compound & symmetry & theory & daylight through a 10 nm film [%] \\
\hline
La7DySnAsSe6 & Cmmm & ML-r2SCAN+rVV10 & 60 \\
ScCu6As6 & Immm & ML-r2SCAN meta-GGA & 24 \\
Al4BaSi & Imma & ML-r2SCAN meta-GGA & 15 \\
TaCuGaAl & Pmmm & ML-r2SCAN meta-GGA & 28 \\
MoIrAuSn & F-43m & ML-r2SCAN meta-GGA & 19 \\
Y4Sb3Te & Pm-3m & ML-r2SCAN+rVV10 & 39 \\
Ti6TaPd9 & P4/nmm & ML-r2SCAN meta-GGA & 25 \\
Ca4Pd3Si & P-421m & ML-r2SCAN meta-GGA & 40 \\
CaPt4In & F-43m & ML-r2SCAN meta-GGA & 17 \\
F2Y5Al3 & Ibam & ML-r2SCAN meta-GGA & 29 \\
La8Co2N & Fm-3m & ML-r2SCAN meta-GGA & 23 \\
RhZnSn4 & P4/mmm & ML-r2SCAN meta-GGA & 16 \\
C2Fe3 & I4/mmm & ML-r2SCAN meta-GGA & 23 \\
Ba3In2Ge4 & C2/m & ML-r2SCAN meta-GGA & 23 \\
Sc4CuO2 & Cmcm & ML-r2SCAN meta-GGA & 39 \\
Li3Pd4Sb & I4/mmm & ML-r2SCAN meta-GGA & 38 \\